Surrogate-model predictions

Fm-3m Ag(110) on P6<sub>3</sub>/mcm Sc<sub>5</sub>Ge<sub>3</sub>(10-10) was studied in surrogate r2SCAN+rVV10, where its work of interfacial separation equals 2.38 J/m2.